## Os(0001) on WO3(010) (monoclinic tungsten trioxide structure)
ML-r2SCAN+rVV10 results
remark: this method failed a lab check
work of separation: 0.89 J/m²